CuMgP2Sr (I-4m2)
functional: ML-DFT (r2SCAN)
rigidity modulus: 32 GPa